# Estimates from a network trained on simulations (not calculations)

When a (0001)-oriented surface of Zr6OSe [R-3, No. 148] is calculated with ML-DFT (r2SCAN), the work function is 4.00 eV.
When the (100) surface of Ta2MoIr [Fm-3m] is calculated with ML-DFT (r2SCAN), the work function is 4.06 eV.
We ran ML-r²SCAN+rVV10 on the (10-10) surface of Zr3Be2Cr4 [P-31m] and found that its work function is 3.64 eV.
When a (010)-oriented surface of Zr8Ta4Nb6Si9C9 [C2/c, No. 15] is calculated with ML-DFT (r2SCAN), the work function is 4.12 eV.
When the (10-11) surface of SrPdGe2 [R3m] is calculated with ML-DFT-PBEsol, the work function is 3.31 eV.
When a (100)-oriented surface of Hf4VN4 [I4/m, No. 87] is calculated with ML-DFT (r2SCAN), the work function is 2.95 eV.
When a (110)-oriented surface of Mg6Nb2Zn [P4/nmm, No. 129] is calculated with ML-DFT (r2SCAN), the work function is 3.82 eV.
We ran ML-DFT (r2SCAN) on a (010)-oriented surface of Gd3Sn2O [C2/c, No. 15] and found that its work function is 3.28 eV.
We ran ML-DFT (r2SCAN) on the (112) surface of TaW2B4 [Immm] and found that its work function is 4.61 eV.
We ran ML-DFT-PBEsol on a (11-24)-oriented surface of Ti18Nb4Ni21Mo2 [P-6m2, No. 187] and found that its work function is 4.08 eV.
When a (100)-oriented surface of MnMg12 [Im-3, No. 204] is calculated with ML-DFT (r2SCAN), the work function is 3.62 eV.
We ran ML-r²SCAN+rVV10 on a (105)-oriented surface of KS2Zn2 [I4/mmm, No. 139] and found that its work function is 3.37 eV.